{"compound": "amorphous B71C29 (at.%, 2.943 g/cm3)", "method": "ML-r²SCAN+rVV10", "remark": "a learned potential made the glass", "modulus of elasticity [GPa]": 546}
{"compound": "amorphous Sb76C14H10 (at.%, 2.281 g/cm3)", "method": "ML-r²SCAN+rVV10", "remark": "a learned potential made the glass", "modulus of elasticity [GPa]": 51}
{"compound": "amorphous Si0.8B0.16Ca0.04O0.75N0.75", "method": "ML-r²SCAN+rVV10", "remark": "a learned potential made the glass", "modulus of elasticity [GPa]": 138}
{"compound": "amorphous La42Hf39Ta19 oxide", "method": "ML-r²SCAN+rVV10", "remark": "a learned potential made the glass", "modulus of elasticity [GPa]": 102}
{"compound": "amorphous Sb26Ge15Te38S21", "method": "ML-r²SCAN+rVV10", "remark": "a learned potential made the glass", "modulus of elasticity [GPa]": 21}
{"compound": "amorphous Ti67H33 (at.%, 1.357 g/cm3)", "method": "ML-r²SCAN+rVV10", "remark": "a learned potential made the glass", "modulus of elasticity [GPa]": 80}
{"compound": "amorphous Si51B32Sr17 oxide", "method": "ML-r²SCAN+rVV10", "remark": "a learned potential made the glass", "modulus of elasticity [GPa]": 51}
{"compound": "amorphous Ti54Ge46 oxide", "method": "ML-r²SCAN+rVV10", "remark": "a learned potential made the glass", "modulus of elasticity [GPa]": 80}